Surrogate-model predictions

According to ML-predicted r2SCAN, interstitial Na diffusion in monoclinic ZrO2 (+1 charge state) has a migration barrier of 2.34 eV.

According to ML-predicted HSE06, Ba_Ga-Zn_Ga in GaAs (remark: shallow levels aren't counted) has a transition level ε(-1/-2) measured from the VBM of 0.7 eV.

According to surrogate HSE06, Sn_Al-Ti_Al in corundum (Al2O3) (remark: shallow levels aren't counted) has a transition level ε(+1/0) measured down from the CBM of 2.63 eV.

At the surrogate HSE06 level, Cd_In-Vac_In in CuAu-type InGaAs2 (chemically ordered alloy) (remark: shallow levels aren't counted) shows a transition level ε(0/-2) measured from the VBM of 0.46 eV.

At the ML-HSE06 level, interstitial Pt diffusion in zircon-type HfSiO4 (+1 charge state) shows a migration barrier of 0.84 eV.

At the surrogate r2SCAN level, migration of the Cu_Zn–Vac_Zn pair in ZnSe (-3 charge state) shows a migration barrier of 1.32 eV.

At the surrogate HSE06 level, interstitial K next to interstitial K in C [Fd-3m] (remark: shallow levels aren't counted) shows a transition level ε(+2/0) measured down from the CBM of 0.67 eV.

At the ML-HSE06 level, W on Hf's site next to interstitial Be in monoclinic HfO2 [P21/c] (remark: shallow levels aren't counted) shows a transition level ε(-2/-3) measured down from the CBM of 0.17 eV.

At the surrogate HSE06 level, I_O-S_O in bromellite (BeO) (remark: shallow levels aren't counted) shows a transition level ε(-1/-3) measured from the VBM of 9.46 eV.

At the estimated HSE06 level, Ga_Mo-C_i in 2H-MoS2 [P63/mmc, No. 194] (remark: shallow levels aren't counted) shows a transition level ε(+1/-1) measured from the VBM of 0.15 eV.

At the surrogate HSE06 level, As on N's site next to P on Al's site in wurtzite AlN [P63mc] shows a complex binding energy (positive if bound) for neutral pair from neutral constituents of 1.3 eV.

According to surrogate r2SCAN, Pd migration by the interstitial mechanism in ZnS [F-43m] (zinc-blende, charge 0) has a migration barrier of 0.58 eV.